Output of a DFT surrogate for known or invented materials (not calculations)

- (H$_3$O)UVO$_6$ in No. 14: ML-r²SCAN+rVV10 shear modulus 22.9 GPa
- Rb$_4$Fe$_3$Se$_{10}$ in No. 115: ML-r²SCAN+rVV10 hole mass 3.08 m_e
- PdZn$_2$ in No. 227: ML-r²SCAN bulk modulus 139 GPa
- BaPbAl$_4$B$_4$O$_{14}$ in No. 38, point defect Mg$_{Al}$, growth conditions giving the lowest defect formation energy: ML-r²SCAN with HSE06 band edges (remark: further charges may be stable) formation energy with Fermi level in mid gap 0.39 eV